Predictions of a model fitted to DFT for known or invented materials.

NbS3 [P2_1/c], As-on-S substitution by ML-HSE06 (remark: further charges may be stable) -> transition level ε(+1/0) measured from the VBM 0.45 eV
Hf [P6/mmm], Mn in dilute solid solution by ML-r2SCAN -> dissolution energy from the elemental solute 0.48 eV
Bi7KS18Se2Sr9 [I-4m2] by ML-r2SCAN -> shear modulus 27.3 GPa
(221) Ba8Ga9Ni10Sn18 surface [Fm-3m] by ML-RPBE -> RPBE Ead(CO) -1.41 eV
Fe3Ti–amorphous Al2O3 interface, with 4.5 O/nm² at the interface by ML-r2SCAN (remark: a learned potential made the glass) -> work of adhesion Wad for rigid separation 2.76 J m-2
(112) BaFMnTe surface [P4/nmm], from the bulk band edges by ML-HSE06 -> ionization potential (IP) 4.24 eV
GeO4Rb4 [P-1] by ML-HSE06 -> predicted Eg 4.19 eV
(101) CrNiO4 surface [I4_1/amd], from the bulk band edges by ML-r2SCAN -> ionization potential (IP) 7.21 eV
Rb2Li2ZrTe4 [C2/m] by ML-HSE06 -> predicted Eg 0.82 eV
(310) N5Nb4Ti surface [I4/m] by ML-r2SCAN -> surface energy γ 1.40 J m-2
As4Co3PtSr2 [P2/m] by ML-r2SCAN -> predicted Eg 0.00 eV
amorphous P0.92Nb0.08O2.5 by ML-r2SCAN+rVV10 (remark: a learned potential made the glass) -> material density 2.78 g/cc